Neural-network predictions for materials that may not exist

an ML model of a learned potential gives amorphous As14Ge7S15Si26Te38 a mass density of 3.89 g/cm^3. an ML model of a learned potential gives amorphous Ge32Sb14Te54 a mass density of 5.70 g/cm^3. an ML model of a learned potential gives amorphous Ge7Sb5Ga72Se16 a mass density of 4.84 g/cm^3. an ML model of a learned potential gives amorphous As55La34Ti11 oxide a mass density of 4.73 g/cm^3. an ML model of a learned potential gives amorphous Ge32Sb24Se44 a mass density of 5.02 g/cm^3. an ML model of a learned potential gives amorphous Si60Y24Sc16 oxynitride with 23% N a mass density of 3.44 g/cm^3. an ML model of a learned potential gives amorphous Ga9Ge10Se81 a mass density of 4.16 g/cm^3. an ML model of a learned potential predicts that amorphous SiO2-Ta2O5-HfO2 (18.3 mol% Ta2O5 and 11.8 mol% HfO2, balance SiO2) has a mass density of 4.03 g/cm^3. an ML model of a learned potential gives amorphous Y52Si34Sc14 oxide a mass density of 4.16 g/cm^3. an ML model of a learned potential gives amorphous As19S38Sb4Se39 a mass density of 3.53 g/cm^3. an ML model of a learned potential predicts that amorphous Y2O3-SiO2-Al2O3 (37.8 mol% Y2O3 and 19.7 mol% Al2O3, balance SiO2) has a mass density of 3.97 g/cm^3. an ML model of a learned potential gives amorphous Sb33Ge23Se29Te15 a mass density of 5.36 g/cm^3. an ML model of a learned potential gives amorphous Si39Cu34Mg18Y9 oxide a mass density of 3.25 g/cm^3. an ML model of a learned potential predicts that amorphous Ga4S21Se73Si2 has a mass density of 3.65 g/cm^3. an ML model of a learned potential predicts that amorphous Ta2O5/La2O3-doped SiO2 (10.8 mol% Ta2O5 and 9.6 mol% La2O3) has a mass density of 3.80 g/cm^3. an ML model of a learned potential predicts that amorphous As91Zr9 oxynitride with 5% N has a mass density of 3.72 g/cm^3. an ML model of a learned potential gives amorphous As8S82Si10 a mass density of 2.03 g/cm^3. an ML model of a learned potential predicts that amorphous Si0.76Sc0.12Y0.12OxNy (N/(N+O) = 0.09) has a mass density of 2.80 g/cm^3. an ML model of a learned potential gives amorphous Si0.7La0.3OxNy (N/(N+O) = 0.06) a mass density of 3.63 g/cm^3. an ML model of a learned potential gives amorphous Si0.54Sr0.29Ta0.17OxNy (N/(N+O) = 0.37) a mass density of 4.32 g/cm^3. an ML model of a learned potential predicts that amorphous Se58Si26Te16 has a mass density of 3.54 g/cm^3. an ML model of a learned potential gives amorphous SiO2-MgO-Y2O3 (24.7 mol% MgO and 3.1 mol% Y2O3, balance SiO2) a mass density of 2.54 g/cm^3. an ML model of a learned potential predicts that amorphous Ge33S54Sb13 has a mass density of 3.59 g/cm^3. an ML model of a learned potential gives amorphous SiO2-Ta2O5-La2O3 (28.2 mol% Ta2O5 and 6 mol% La2O3, balance SiO2) a mass density of 4.67 g/cm^3.